Neural-network predictions for possibly hypothetical materials

When Al2Ta4O10(O2) (space group P-1, No. 2) (absolute temperature 300 K) is calculated with ML-r²SCAN+rVV10, the κ_lat without phonon-isotope scattering is 13.1 W/m·K.